These calculated values have been blurred a little, so none is exact.

For reference, the approximate DFT-HSE06 migration barrier (along [0 0 1]) for interstitial W diffusion in polar orthorhombic HfO₂ (Pca2₁, #29, q = +6) is about 2.8 eV.
If approximate DFT-r2SCAN is used for interstitial In diffusion in bixbyite O₃Y₂ (Ia3̄, #206, q = +3), the resulting migration barrier (in all three dimensions) is about 1.66 eV.
Going by approximate DFT-HSE06, the migration barrier (in all three dimensions) for Cl migration by the vacancy mechanism in Y2O3 (Ia-3, bixbyite, on O's site, paired with a vacancy of O, charge +3) should be 2.0 eV.
We consider Br migration by the interstitial mechanism in InGaAs2 (P-4m2, ordered zinc-blende, charge +1), for which the approximate DFT-r2SCAN migration barrier (within the (0 0 1) plane) is 0.7 eV.
The migration barrier (in all three dimensions) obtained with approximate DFT-HSE06 for diffusion of Mg-site Ga via Mg vacancies in rock salt MgO (Fm3̄m, #225, q = -1) is about 2.16 eV.
The value we adopt for the approximate DFT-r2SCAN migration barrier (in all three dimensions) of diffusion of Si-site Bi via Si vacancies in 3C-CSi (F4̄3m, #216, q = -1, unpaired electrons: 2) (remark: The final single points moved r2SCAN's barrier by +0.19 eV, so it depends on the k-points, or on which electronic state a run finds; At the lowest form or the saddle a carrier is only weakly bound, and spreads over much of the supercell; In HSE06 the form with 0 unpaired electrons is 0.09 eV lower, and its own barrier is 4.93 eV) is about 4.42 eV.
With the approximate DFT-HSE06 functional, the migration barrier (within the (1 0 -1) plane) for diffusion of Ti-site Hf via Ti vacancies in anatase O₂Ti (I4₁/amd, #141, q = -4) (remark: The r2SCAN search in 216 sites also met a path whose top is at only about 2.3 eV) works out to about 2.1 eV.
This section concerns Sn migration by the vacancy mechanism in ZrN (Fm-3m, rock-salt, on Zr's site, paired with a vacancy of Zr), whose migration barrier (in all three dimensions) in approximate DFT-r2SCAN is about 3.7 eV.
Q: What is the approximate DFT-HSE06 migration barrier (in all three dimensions) for Ru migration by the interstitial mechanism in GaP (F-43m, zinc-blende, charge 0, unpaired electrons: 2)? A: about 0.7 eV.
The approximate DFT-HSE06 prediction for the migration barrier (within the (0 0 1) plane) of interstitial Ta diffusion in wurtzite GaN (P6₃mc, #186, q = +3) (remark: In r2SCAN a form with the displaced host atom further from the guest, or the host further rearranged, lies up to 0.2 eV below the lowest compact form) is 1.32 eV.
In approximate DFT-r2SCAN, the migration barrier (along [0 0 1]) associated with interstitial Au diffusion in α-quartz O₂Si (P3₂21, #154, q = +1) is 0.33 eV.
The approximate DFT-r2SCAN result for the migration barrier (within the (0 0 1) plane) of interstitial H diffusion in bulk 2H-MoS₂ (P6₃/mmc, #194, q = +1) is 0.23 eV.
For interstitial Fe diffusion in α-quartz GeO₂ (P3₁21, #152, q = +3, unpaired electrons: 5), we find the approximate DFT-r2SCAN migration barrier (along [0 0 1]) to be 0.27 eV.
For interstitial Na diffusion in rock salt MgO (Fm3̄m, #225, q = +1), the approximate DFT-r2SCAN migration barrier (in all three dimensions) is about 0.1 eV.
Using approximate DFT-r2SCAN, we find that the migration barrier (within the (0 0 1) plane) for diffusion of Ti-site Au via Ti vacancies in hcp Ti (P6₃/mmc, #194) is about 1.26 eV.
